Crystal  Functional  Remark  n-type Schottky barrier [eV]
YAg (110) on a Sr4P2O (001) substrate  ML-r2SCAN+rVV10 with HSE06 band edges  this method failed a lab check  0.1
TaB (010) on a SrO (100) substrate  ML-r2SCAN+rVV10 with HSE06 band edges  this method failed a lab check  0.3
Pm-3m ScPt3(110) on Pnma PbBr2(001), fit 2  ML-r2SCAN+rVV10 with HSE06 band edges  this method failed a lab check  1.1
NbAu2 (11-20) on a TiO2 (110) (P42/mnm) substrate  ML-r2SCAN+rVV10 with HSE06 band edges  this method failed a lab check  0.4
Mo3Si (110) on a Bi2O2Te (101) substrate  ML-r2SCAN+rVV10 with HSE06 band edges  this method failed a lab check  -0.6
IrSi (011) on a RuSb2 (010) substrate  ML-r2SCAN+rVV10 with HSE06 band edges  this method failed a lab check  -0.1
LuS (100) on a RbYS2 (0001) substrate, lattice match 2  ML-r2SCAN+rVV10 with HSE06 band edges  this method failed a lab check  2.8
Fm-3m VN(100) on I4/mmm Ca4Bi2O(001)  ML-r2SCAN+rVV10 with HSE06 band edges  this method failed a lab check  0.9
ZrNi3 (0001) on a Ca3AsN (100) substrate  ML-r2SCAN+rVV10 with HSE06 band edges  this method failed a lab check  1.2
FeCo (110) on a CaZn2As2 (0001) substrate  ML-r2SCAN+rVV10 with HSE06 band edges  this method failed a lab check  0.7
Fm-3m PaN(111) on Fm-3m BaO(100)  ML-r2SCAN+rVV10 with HSE06 band edges  this method failed a lab check  0.0
Cd (0001) on a Ba4As2O (110) substrate  ML-r2SCAN+rVV10 with HSE06 band edges  this method failed a lab check  0.6